Estimates, from a fitted model

ML-estimated in-plane lattice constant [Å]:
La0.2Nd0.8Co9Ge4 (I4/mcm) | 7.72
Li₂MgPt (Fm3̄m) | 6.212
Ba₃Mg₃O₁₂Se₂ (I4₁32) | 8.60
Ce₅NiSi₃ (P6₃/mcm) | 9.78
Sc₂SiAu (F4̄3m) | 6.77
Sm0.1Y0.9Ga5Co (P4/mmm) | 4.217
LuCu₃Au₂ (P6/mmm) | 5.940
YAl₂.₆₂Si₀.₃₈ (P6₃/mmc) | 7.59
Y₃WO₆Br₃ (P6₃/m) | 9.29
Ba₀.₆₅Sr₂.₃₅MgNb₂O₉ (P3̄m1) | 5.321
Mg(ZnN)₂ (P3̄m1) | 3.368